Output of a DFT surrogate for possibly hypothetical materials:

With ML-r2SCAN+rVV10, we obtain for a (100)-oriented surface of SSbTe (#14) an ionization energy of 4.91 eV.